MnCoGe2 (C2/m), (001)-oriented surface
functional: ML-DFT-r2SCAN
WF: 4.71 eV

Ba8Li2AlGaSb8 (P1)
functional: ML-r2SCAN+rVV10
enthalpy of formation: -1.10 eV/atom

MgZn7O8 (P3m1), Pb_Mg center
functional: an ML model of the study of a defect (r2SCAN, against HSE06's band edges)
remark: further charges may be stable
E_form (mid-gap Fermi level, growth conditions favoring the defect): 0.97 eV

SrO (Fm-3m), Te_i center
functional: an ML model of the study of a defect (r2SCAN, against HSE06's band edges)
remark: further charges may be stable
E_form (mid-gap Fermi level, growth conditions favoring the defect): 6.26 eV

SnSeO (P3m1)
functional: ML-r2SCAN+rVV10
remark: without LO-TO splitting
maximum zone-center phonon frequency (no LO-TO splitting): 507 cm⁻¹

TiGa5Co (Pm-3m)
functional: ML-DFT-r2SCAN
mean linear CTE at 300 K: 14.1 10⁻⁶/K

MgGe2O5 (P-1), Li on Mg's site
functional: ML-DFT-HSE06
remark: further charges may be stable
(0/−) thermodynamic transition level above the valence band edge: 0.95 eV

In2Sn2SeS (Pmm2), (112)-oriented surface
functional: an ML model of the study of adsorption in HSE06+D4 (starting from r2SCAN+rVV10's structures)
HSE06+D4 adsorption energy of hydrogen: 0.19 eV